ML-r2SCAN+rVV10 predicts that Ag16Sb11Al7Se66 glass (remark: a learned potential made the glass) has a formation energy of -0.15 eV per atom.
ML-r2SCAN+rVV10 gives 82TiO2-18TeO2 glass (mol%) (remark: a learned potential made the glass) a formation energy of -2.89 eV per atom.
ML-r2SCAN+rVV10 predicts that 67.5TiO2-29.1Ta2O5-3.3Ga2O3 glass (mol%) (remark: a learned potential made the glass) has a formation energy of -3.11 eV per atom.
ML-r2SCAN+rVV10 gives amorphous Zr97Co3 oxide (remark: a learned potential made the glass) a formation energy of -3.63 eV per atom.